# Properties predicted by machine learning for materials that may not exist

ML-DFT (r2SCAN) run on CdBeInOF5 (Cmmm) finished: ε_elec from r2SCAN = 2.5
ML-r2SCAN+U and PBEsol+U run on BeMg2Fe(PO4)3 (Imma) finished: electronic part of the relative permittivity (εel) = 3.2
ML-r2SCAN+U and HSE06 run on Zn2GaSbO6 (R3) finished: electronic part of the relative permittivity (εel) = 4.0
ML-DFT (r2SCAN) run on TbGa7N8 (P3m1) finished: ε_elec from r2SCAN = 5.8
ML-DFT (r2SCAN) run on TlUSe2Cl (P21/m) finished: ε_elec from r2SCAN = 6.3
ML-DFT (r2SCAN) run on RaSr2(PO4)2 (R-3m) finished: ε_elec from r2SCAN = 3.0
ML-DFT (r2SCAN) run on Pt2OF2 (P1) finished: electronic part of the relative permittivity (εel) = 10
ML-hybrid DFT (HSE06) run on Ag2PdCl6 (Fm-3m) finished: electronic part of the relative permittivity (εel) = 5.3
ML-hybrid DFT (HSE06) run on Y3IrO7 (Amm2) finished: electronic part of the relative permittivity (εel) = 4.9
ML-hybrid DFT (HSE06) run on LiTiPtAl (F-43m) finished: electronic part of the relative permittivity (εel) = 17
ML-hybrid DFT (HSE06) run on AlVSiO6 (I-42d) finished: electronic part of the relative permittivity (εel) = 2.6
ML-PBEsol+U run on Rb7W7O30 (R-3) finished: electronic part of the relative permittivity (εel) = 3.7